Surrogate-model predictions

HfH$_{2}$(112) (I4/mmm)/Rh(110) (Fm$\bar{3}$m) interface
functional: surrogate r2SCAN+rVV10
work of separation: 4.15 J/m²

RbLaSe$_{2}$(0001) (R$\bar{3}$m)/Ca$_{2}$AsI(0001) (R$\bar{3}$m) interface
functional: surrogate r2SCAN+rVV10
work of separation: 0.21 J/m²

Ta$_{5}$B$_{6}$(010) (Cmmm)/BaPd(010) (Cmcm) interface
functional: surrogate r2SCAN+rVV10
work of separation: 1.93 J/m²

ZrB$_{2}$(0001) (P6/mmm)/Gd$_{2}$BiO$_{2}$(001) (I4/mmm) interface
functional: surrogate r2SCAN+rVV10
work of separation: 3.18 J/m²

RbTbS$_{2}$(10$\bar{1}$4) (R$\bar{3}$m)/As$_{2}$O$_{5}$(100) (P2$_{1}$2$_{1}$2$_{1}$) interface
functional: surrogate r2SCAN+rVV10
work of separation: 1.26 J/m²

P213 RuGe(100) on I4/mmm CaO2(001)
functional: surrogate r2SCAN+rVV10
work of separation: 3.21 J/m²

TbZn(110) (Pm$\bar{3}$m)/PdAs$_{2}$(100) (Pa$\bar{3}$) interface
functional: surrogate r2SCAN+rVV10
work of separation: 2.54 J/m²

V$_{3}$B$_{4}$(001) (Immm)/YCuO$_{2}$(11$\bar{2}$0) (P6$_{3}$/mmc) interface
functional: surrogate r2SCAN+rVV10
remark: this method failed a lab check: work of separation
work of separation: 2.44 J/m²

Ti$_{6}$O(10$\bar{1}$0) (P$\bar{3}$1c)/Ni$_{3}$C(01$\bar{1}$2) (R$\bar{3}$c) interface
functional: surrogate r2SCAN+rVV10
work of separation: 5.77 J/m²

WN(10$\bar{1}$0) (P$\bar{6}$m2)/CuI(10$\bar{1}$0) (P6$_{3}$mc) interface
functional: surrogate r2SCAN+rVV10
remark: this method failed a lab check: work of separation
work of separation: 0.69 J/m²

Fm-3m Li2Te(111) on P-3m1 MgI2(0001)
functional: surrogate r2SCAN+rVV10
work of separation: 0.15 J/m²

KNbO$_{3}$(010) (Amm2)/SrTa$_{2}$O$_{6}$(100) (Pnma) interface
functional: surrogate r2SCAN+rVV10
work of separation: 2.26 J/m²

MgSb$_{2}$O$_{6}$(100) (P4$_{2}$/mnm)/ScPdSb(110) (F$\bar{4}$3m) interface
functional: surrogate r2SCAN+rVV10
work of separation: 2.74 J/m²

Mo$_{2}$N(001) (I4$_{1}$/amd)/Hf$_{2}$Si(101) (I4/mcm) interface
functional: surrogate r2SCAN+rVV10
work of separation: 3.52 J/m²

NdSe(100) (Fm$\bar{3}$m)/SmSF(001) (P4/nmm) interface
functional: surrogate r2SCAN+rVV10
remark: this method failed a lab check: work of separation
work of separation: 1.34 J/m²

Fe$_{2}$B(211) (I4/mcm)/TiRe(100) (Pm$\bar{3}$m) interface
functional: surrogate r2SCAN+rVV10
work of separation: 4.82 J/m²

Pnma ZrGe(110) on Pnma NdGaO3(001)
functional: surrogate r2SCAN+rVV10
remark: this method failed a lab check: work of separation
work of separation: 1.98 J/m²

I4/mmm In(001) on I41/amd Zr9S2(001)
functional: surrogate r2SCAN+rVV10
work of separation: 2.75 J/m²

I4/mcm Hf2Ge(112) on Fm-3m Ar(110)
functional: surrogate r2SCAN+rVV10
remark: this method failed a lab check: work of separation
work of separation: 0.15 J/m²

I4/mmm Ba2SnO4(001) on Pmmm KAuO2(010)
functional: surrogate r2SCAN+rVV10
work of separation: 0.35 J/m²

YbPd(111) (Pm$\bar{3}$m)/RbTmO$_{2}$(10$\bar{1}$1) (R$\bar{3}$m) interface
functional: surrogate r2SCAN+rVV10
remark: this method failed a lab check: work of separation
work of separation: 1.1 J/m²

TiSi(001) (Pnma)/Ag(100) (Fm$\bar{3}$m) interface
functional: surrogate r2SCAN+rVV10
work of separation: 2.02 J/m²

NbAs$_{2}$(10$\bar{1}$) (C2/m)/TaAs(001) (I4$_{1}$md) interface
functional: surrogate r2SCAN+rVV10
work of separation: 3.14 J/m²

Cu(110) (Fm$\bar{3}$m)/Bi$_{3}$Se$_{4}$(0001) (R$\bar{3}$m) interface
functional: surrogate r2SCAN+rVV10
work of separation: 1.56 J/m²